Within ML-r2SCAN+rVV10, AgCu2AsO4 (C2/c) is found to have a CBM effective mass of 0.58 mₑ. Al2Si2O7 (C2/c) (carriers: electrons) was studied in ML-HSE06 with spin-orbit coupling where it matters, over all directions, where its CBM effective mass equals 0.45 mₑ. Within ML-r²SCAN, YBi2O4I (P4/mmm) is found to have a CBM effective mass of 0.246 mₑ. Within ML-r2SCAN+U, aeschynite-type YCrWO6 is found to have a CBM effective mass of 2.29 mₑ. Within ML-r²SCAN, Na2CWO6 (P-31c) is found to have a CBM effective mass of 3.6 mₑ. Ta4Rh5Sb5 (I-4) was studied in ML-r²SCAN, where its CBM effective mass equals 0.75 mₑ. Rb2AgBr3 (Pnma) was studied in ML-r2SCAN+rVV10, where its CBM effective mass equals 0.39 mₑ. CsKLiAlF6 (Fm-3m) was studied in ML-r²SCAN, where its CBM effective mass equals 0.53 mₑ. NiI2 (R-3m) was studied in ML-r2SCAN+U+rVV10, where its CBM effective mass equals 2.53 mₑ. Within ML-r2SCAN+rVV10, C8H8B2F4 (P2_1/c) is found to have a CBM effective mass of 2.8 mₑ. ordered KI0.75Br0.25 (Cmmm) was studied in ML-r2SCAN+rVV10, where its CBM effective mass equals 0.36 mₑ. Ba2SnTe3 (C2/m) was studied in ML-r2SCAN+rVV10, where its CBM effective mass equals 0.38 mₑ. Within ML-r²SCAN, NaLiScF5 (C2/c) is found to have a CBM effective mass of 5.6 mₑ. Within ML-r2SCAN+rVV10, C8H9BrO3 (P2_1) is found to have a CBM effective mass of 6.0 mₑ. Within ML-r²SCAN, Cu2Bi2SbAsS10 (P3) is found to have a CBM effective mass of 0.69 mₑ. Within ML-r²SCAN, KHTeOF4 (C2/c) is found to have a CBM effective mass of 1.88 mₑ.